Approximate values from a learned model.

With ML-r²SCAN+rVV10, we obtain for the (101) surface of C8H24N4P4 (C2) a valence band maximum below the vacuum level of 4.91 eV.
Calculations on BeNd₂O₄(010) surface (Pna2₁, No. 33) with ML-DFT (r2SCAN) (remark: 4f levels left out) yield a valence band maximum below the vacuum level of 5.25 eV.
With ML-DFT (r2SCAN), we obtain for Sr₄PCl₅(100) surface (C2/m, No. 12) a valence band maximum below the vacuum level of 4.07 eV.
With ML-r²SCAN+rVV10, we obtain for the (10-13) surface of CsNaLiSb (P-3m1) a valence band maximum below the vacuum level of 2.46 eV.
With ML-r²SCAN+rVV10, we obtain for TlCl₃(0001) surface (P-3c1, No. 165) a valence band maximum below the vacuum level of 8.50 eV.
With ML-DFT (r2SCAN), we obtain for the (10-2) surface of CaTiSiO5 (C2/c) a valence band maximum below the vacuum level of 6.84 eV.
With ML-r²SCAN+rVV10, we obtain for P₂S₃(100) surface (Pnma, No. 62) a valence band maximum below the vacuum level of 5.61 eV.
Calculations on Cr₄Co₃O₉(112) surface (C2/c, No. 15) with ML-DFT (r2SCAN) yield a valence band maximum below the vacuum level of 4.68 eV.
With ML-DFT (r2SCAN), we obtain for the (112) surface of AgMg4Hg2AlTe8 (I-4m2) a valence band maximum below the vacuum level of 5.52 eV.
With ML-r²SCAN+rVV10, we obtain for In₂GeSe(110) surface (I-42d, No. 122) a valence band maximum below the vacuum level of 4.97 eV.
Calculations on AlBe₃N₃(10-10) surface (P-31m, No. 162) with ML-DFT (r2SCAN) yield a valence band maximum below the vacuum level of 5.04 eV.
Calculations on FeCsH₃(10-10) surface (P6₃/mmc, No. 194) with ML-DFT (r2SCAN) yield a valence band maximum below the vacuum level of 2.01 eV.